compound, symmetry, functional, predicted band gap [eV]
HfInLa6Sb3Zr2, Cmmm, ML-HSE06, 0.00
Ba5Ge2N6, P212121, ML-G0W0 with spin-orbit coupling, 2.54
K2O6PTa, C2/m, ML-DD-r²SCANH with spin-orbit coupling, 7.75
Br3ClGd2H2, P3m1, ML-HSE06, 4.74
AsMg4P2Rb, P4/mmm, ML-HSE06, 1.91
Br16Li6MgNa2Zn3, C2/m, ML-HSE06, 4.86
IrNiPt, P4/nmm, ML-HSE06, 0.00
LiBaNbTe4, I-4, ML-DD-r²SCANH with spin-orbit coupling, 1.37
Ca2MnO6Ti, P21/c, ML-HSE06, 3.12
AgC3N5O2, I4/m, ML-HSE06, 4.46
BBeI5, C2221, ML-HSE06, 3.75
Ba16I6O37, C2/m, ML-HSE06, 4.11